Estimates from a network trained on simulations.

Crystal & Symmetry & Functional & Effective mass of electrons [m0] \\
\hline
CuZn(SO$_{4}$)$_{2}$ & P2$_{1}$/c & ML-r²SCAN & 16.5 \\
Ta3SeBr6Cl & P3m1 & ML-r²SCAN+rVV10 & 2.8 \\
K$_{4}$AgCl$_{5}$ & I4/m & ML-r²SCAN & 0.51 \\
HgWO3F2 & P21/m & ML-r²SCAN & 1.42 \\
NBrCl & P$\bar{1}$ & ML-r²SCAN+rVV10 & 1.65 \\
NaTa(AsO4)2 & P-3m1 & ML-r²SCAN & 0.80 \\
Rb$_{2}$MoAs$_{2}$O$_{9}$ & P$\bar{1}$ & ML-r²SCAN & 6.4 \\
GeAs$_{2}$O$_{7}$ & C2 & ML-r²SCAN, without spin-orbit coupling, over all directions & 0.39 \\
Sr$_{3}$VZr$_{2}$O$_{9}$ & P$\bar{3}$m1 & ML-r²SCAN+U & 1.43 \\
MgGa$_{2}$GeN$_{4}$ & I$\bar{4}$2m & ML-r²SCAN & 0.219 \\
Rb$_{2}$TiPd$_{3}$O$_{12}$ & C2 & ML-r²SCAN & 7.9 \\
Ho$_{3}$Zn$_{3}$SbO$_{6}$ & P1 & ML-r²SCAN & 0.39 \\
LaInSn$_{2}$Te$_{5}$ & Cmc2$_{1}$ & ML-r²SCAN+rVV10 & 0.38 \\
Al$_{5}$Ga$_{2}$CuO$_{12}$ & P2$_{1}$ & ML-r²SCAN & 8.9 \\
BaGaIrSe$_{6}$ & P312 & ML-r²SCAN+U & 1.08 \\
AgScTe$_{2}$O$_{8}$ & C2/c & ML-r²SCAN & 0.46 \\
Rb2HfSi2O7 & P21/m & ML-r²SCAN & 0.52 \\
Na$_{2}$TcCl$_{6}$ & R$\bar{3}$ & ML-r²SCAN+rVV10 & 6.0 \\
Ca$_{2}$TeO$_{5}$ & C2/c & ML-r²SCAN & 0.57 \\
Ba$_{6}$Sr$_{2}$PAt$_{3}$N$_{6}$ & R$\bar{3}$m & ML-r²SCAN+rVV10 & 0.67 \\
SbInO$_{3}$ & C2/c & ML-r²SCAN & 0.83 \\
Ca$_{2}$MnZnSe$_{4}$ & R3 & ML-r²SCAN & 0.38 \\
Mg$_{4}$V$_{2}$CuO$_{8}$ & Fddd & ML-r²SCAN+U & 5.3 \\
Be$_{2}$CdCuBS$_{5}$ & Pm & ML-r²SCAN & 0.64 \\